Surrogate-model predictions

Crystal & Case & Method & Remark & Result \\
\hline
cubic Y$_{2}$O$_{3}$ & C$_{\mathrm{O}}$-Cl$_{\mathrm{O}}$ & ML-HSE06 & shallow levels aren't counted & transition level above valence band (0/-1) 3.41 eV \\
low quartz (SiO$_{2}$) & Cu$_{\mathrm{i}}$-K$_{\mathrm{i}}$ & ML-estimated HSE06 & shallow levels aren't counted & transition level above valence band (0/-2) 7.54 eV \\
ZnTe & Fe$_{\mathrm{i}}$-N$_{\mathrm{i}}$ & surrogate HSE06 & shallow levels aren't counted & transition level above valence band (+1/0) 0.73 eV \\
GaP & Al$_{\mathrm{Ga}}$-Mn$_{\mathrm{i}}$ & surrogate HSE06 & shallow levels aren't counted & transition level above valence band (+1/0) 1.27 eV \\